Surrogate-model predictions

Compound  Method  Remark  Ideal work of separation [J/m²]
antifluorite Li2O(111)/cubic BaF2(111)  surrogate r²SCAN+rVV10  -  0.35
Fm-3m Ni(111) on Im-3m Mo(110)  surrogate r²SCAN+rVV10  -  5.29
orthorhombic Ti6Ge5(010)/cubic Ir(100)  surrogate r²SCAN+rVV10  -  5.22
face-centered cubic Ni(110)/cubic Ni3Ge(111)  surrogate r²SCAN+rVV10  -  3.7
Ru(0001)/B-terminated MoB2(0001) (rhombohedral MoB2 type) stack  surrogate r²SCAN+rVV10  this method has passed no lab check, and failed one on pairs that react  4.65
Pa-3 PtAs2(110) on Pm-3m Ca3BiN(110)  surrogate r²SCAN+rVV10  -  1.15
Ca(111)/W-terminated WC(0001) (tungsten carbide type) stack  surrogate r²SCAN+rVV10  this method has passed no lab check, and failed one on pairs that react  2.27
antifluorite Na2O(110)/Ruddlesden-Popper Ca3Ti2O7(100)  surrogate r²SCAN+rVV10  -  0.84
TaN(10-11) [P-6m2]/hexagonal NbAu2(10-10)  surrogate r²SCAN+rVV10  -  4.63
cubic PdCu3(100)/orthorhombic IrGe(011)  surrogate r²SCAN+rVV10  -  2.9
orthorhombic NiSi(001)/cubic AuZn(110)  surrogate r²SCAN+rVV10  -  2.58
Pbcn Mo2C(111) on P4/mbm Mo3B2(100)  surrogate r²SCAN+rVV10  -  5.13